| Compound | Functional | Remark | Static dielectric constant ε<sub>0</sub> |
|---|---|---|---|
| amorphous Te<sub>47</sub>As<sub>23</sub>Ge<sub>21</sub>Sb<sub>9</sub> | ML-DFT-r2SCAN | a learned potential made the glass | 25 |
| amorphous Al<sub>2</sub>O<sub>3</sub>-TeO<sub>2</sub>-SiO<sub>2</sub> (molar ratio 35.1:43.2:21.6) | ML-DFT-r2SCAN | a learned potential made the glass | 10 |
| amorphous B<sub>2</sub>O<sub>3</sub>-SiO<sub>2</sub>-Al<sub>2</sub>O<sub>3</sub> (molar ratio 36.2:58.2:5.7) | ML-DFT-r2SCAN | a learned potential made the glass | 3.7 |
| amorphous Zn59Al21Ge20 oxide | ML-DFT-r2SCAN | a learned potential made the glass | 11 |